Values estimated by a neural network for real and hypothetical materials (not calculations):

Within ML-r2SCAN+rVV10, PdMgBr5 [C2/c, #15] is found to have a unscreened plasma energy of free electrons of 2.85 eV.

Sn3AlNb12 [Pmmm, #47] was studied in ML-r2SCAN meta-GGA, where its unscreened plasma energy of free electrons equals 3.09 eV.

V2FeRu3 [Cmmm] was studied in ML-r2SCAN meta-GGA, where its unscreened plasma energy of free electrons equals 4.13 eV.

Within ML-r2SCAN meta-GGA, PtSr6F [Pm-3, #200] is found to have a unscreened plasma energy of free electrons of 2.15 eV.